Estimated by a model fitted to DFT

surrogate r2SCAN+rVV10 run on Pm-3m LaCd(100) on I4/mmm In(001) finished: work of separation W_sep = 2.08 J m-2
surrogate r2SCAN+rVV10 run on Pm-3m Ba3SnO(111) on Fm-3m Ir(111) finished: work of separation W_sep = 2.83 J m-2
surrogate r2SCAN+rVV10 run on magnesium fluoride (101) (P4_2/mnm)/zinc metasilicate (100) (C2/c) interface finished: work of separation W_sep = 0.86 J m-2
surrogate r2SCAN+rVV10 run on tetrapalladium sulfide (100) (P-42_1c)/palladium monotelluride (10-10) (P6_3/mmc) interface finished: work of separation W_sep = 2.17 J m-2
surrogate r2SCAN+rVV10 run on iridium (110) (Fm-3m)/gadolinium orthogallate (100) (Pnma) interface (remark: this method failed a lab check: work of separation) finished: work of separation W_sep = 2.45 J m-2
surrogate r2SCAN+rVV10 run on HoTl (110) (Pm-3m)/niobium (100) (Im-3m) interface finished: work of separation W_sep = 2.91 J m-2
surrogate r2SCAN+rVV10 run on zinc oxide (11−20) (wurtzite type)–nickel (111) interface (remark: this method failed a lab check: a work of adhesion's change between two substrates) finished: work of separation W_sep = 1.78 J m-2
surrogate r2SCAN+rVV10 run on pentavanadium trisilicide (110) (I4/mcm)/CoPt (101) (P4/mmm) interface finished: work of separation W_sep = 4.78 J m-2
surrogate r2SCAN+rVV10 run on hafnium monosilicide (001) (Pnma)/zirconium monogermanide (010) (Pnma) interface finished: work of separation W_sep = 2.62 J m-2
surrogate r2SCAN+rVV10 run on cobalt distannide (101) (I4/mcm)/ruthenium dioxide (110) (P4_2/mnm) interface finished: work of separation W_sep = 1.65 J m-2
surrogate r2SCAN+rVV10 run on cadmium (10-10) (P6_3/mmc)/tungsten (100) (Im-3m) interface finished: work of separation W_sep = 3.02 J m-2
surrogate r2SCAN+rVV10 run on ScPd3 (100) (Pm-3m)/molybdenum dioxide (010) (P2_1/c) interface finished: work of separation W_sep = 2.38 J m-2